Surrogate-model predictions

According to ML-estimated r2SCAN+rVV10, Pm-3m VIr3(111) on Pbcn Mo2C(010) has a work of separation per unit area of 5.23 J/m2.

According to ML-estimated r2SCAN+rVV10, Fd-3m YIr2 (100) deposited on I-4 Cu2ZnGeTe4 (001) (remark: this method failed a lab check: work of separation) has a work of separation per unit area of 2.4 J/m2.

At the ML-estimated r2SCAN+rVV10 level, P-3m1 PtSe2 (0001) deposited on P6/mmm SrPd5 (10-10) shows a work of separation per unit area of 1.41 J/m2.

At the ML-estimated r2SCAN+rVV10 level, Pm-3m YPt3 (100) deposited on Pm-3m KZnF3 (110) (remark: this method failed a lab check: work of separation) shows a work of separation per unit area of 1.34 J/m2.

According to ML-estimated r2SCAN+rVV10, P4/nmm ZrSiS (001) deposited on Fm-3m LaSe (100) has a work of separation per unit area of 1.13 J/m2.

According to ML-estimated r2SCAN+rVV10, Pm-3m NdCd (100) deposited on Cmcm La3TaO7 (001) (remark: this method failed a lab check: work of separation) has a work of separation per unit area of 1.66 J/m2.

At the ML-estimated r2SCAN+rVV10 level, P63/mmc CaIn2P2 (0001) deposited on Cmc21 Cs2S3 (110) shows a work of separation per unit area of 0.62 J/m2.

At the ML-estimated r2SCAN+rVV10 level, P-62m TaN (11-20) deposited on Pnma GdAlO3 (001) (remark: this method failed a lab check: work of separation) shows a work of separation per unit area of 1.73 J/m2.

According to ML-estimated r2SCAN+rVV10, Pm-3m NbIr3 (100) deposited on C2/m CuAl (001) has a work of separation per unit area of 5.82 J/m2.

According to ML-estimated r2SCAN+rVV10, P63/mmc Zr3Al3C5 (0001) deposited on P-3m1 La2O3 (0001) (remark: this method failed a lab check: work of separation) has a work of separation per unit area of 1.58 J/m2.

At the ML-estimated r2SCAN+rVV10 level, YAlO3 (001) (orthorhombic perovskite type) covered by Ga (010) (remark: this method failed a lab check: a work of adhesion's change between two substrates) shows an interface separation energy of 1.03 J/m2.

According to ML-estimated r2SCAN+rVV10, Pb-terminated PbTiO3 (100) (tetragonal perovskite type) covered by K (110) (remark: this method failed a lab check: a work of adhesion's change between two substrates) has an interface separation energy of 0.53 J/m2.

According to ML-estimated r2SCAN+rVV10, P63/mmc Tm (0001) deposited on Fd-3m YPt2 (111) has a work of separation per unit area of 3.89 J/m2.

According to ML-estimated r2SCAN+rVV10, P63/mmc V2AlC (0001) deposited on Pm-3m HfIr3 (111) has a work of separation per unit area of 6.75 J/m2.

At the ML-estimated r2SCAN+rVV10 level, P-6m2 MoP(10-11) on Pnma PdGe(011) shows a work of separation per unit area of 2.52 J/m2.

At the ML-estimated r2SCAN+rVV10 level, Y2Si2O7 (110) (thortveitite type) covered by Fe (110) (remark: this method failed a lab check: a work of adhesion's change between two substrates) shows an interface separation energy of 1.29 J/m2.

At the ML-estimated r2SCAN+rVV10 level, P-6m2 ZrTe (10-10) deposited on Fd-3m YPt2 (100) shows a work of separation per unit area of 1.52 J/m2.

According to ML-estimated r2SCAN+rVV10, P6/mmm AlB2(0001) on Fm-3m TiN(100) has a work of separation per unit area of 1.88 J/m2.

According to ML-estimated r2SCAN+rVV10, Fm-3m Co(110) on I-4 ZnIn2Te4(001) (remark: this method failed a lab check: work of separation) has a work of separation per unit area of 2.15 J/m2.

At the ML-estimated r2SCAN+rVV10 level, Fm-3m NbN (100) deposited on P4/nmm CaHCl (001) (remark: this method failed a lab check: work of separation) shows a work of separation per unit area of 0.46 J/m2.

According to ML-estimated r2SCAN+rVV10, Fm-3m Al (110) deposited on I4/mcm TlInTe2 (100) (remark: this method failed a lab check: work of separation) has a work of separation per unit area of 0.43 J/m2.

According to ML-estimated r2SCAN+rVV10, Pm-3m TlCl (100) deposited on Fm-3m Li2O (111) has a work of separation per unit area of 0.21 J/m2.

According to ML-estimated r2SCAN+rVV10, Pm-3m CsAu (110) deposited on Fm-3m SrS (100) has a work of separation per unit area of 0.39 J/m2.

At the ML-estimated r2SCAN+rVV10 level, Pnma IrGe (001) deposited on Pm-3m YPt3 (100) shows a work of separation per unit area of 3.4 J/m2.

At the ML-estimated r2SCAN+rVV10 level, Pm-3m YPd3 (100) deposited on Fm-3m ZrC (100) shows a work of separation per unit area of 2.8 J/m2.

According to ML-estimated r2SCAN+rVV10, Pbcn W2C(010) on I4/mmm BaO2(110) (remark: this method failed a lab check: work of separation) has a work of separation per unit area of 3.04 J/m2.

According to ML-estimated r2SCAN+rVV10, F-43m BeTe (111)B deposited on P63/mmc YSF (0001) has a work of separation per unit area of 0.95 J/m2.

According to ML-estimated r2SCAN+rVV10, P-3m1 Sc2C (0001) deposited on P42/mnm MgH2 (110) (remark: this method failed a lab check: work of separation) has a work of separation per unit area of 1.69 J/m2.

At the ML-estimated r2SCAN+rVV10 level, Immm LiC (101) deposited on Pnma Ca3AsN (100) shows a work of separation per unit area of 1.14 J/m2.

According to ML-estimated r2SCAN+rVV10, I4/mcm Co2B (110) deposited on Im-3m Mo (110) has a work of separation per unit area of 5.35 J/m2.

According to ML-estimated r2SCAN+rVV10, P6/mmm YbSi2(11-20) on P-6m2 LiPd(0001) has a work of separation per unit area of 3.03 J/m2.

At the ML-estimated r2SCAN+rVV10 level, IrO2 (110) (rutile type) covered by Cr (110) (remark: this method has passed no lab check, and failed one on pairs that react) shows an interface separation energy of 4.3 J/m2.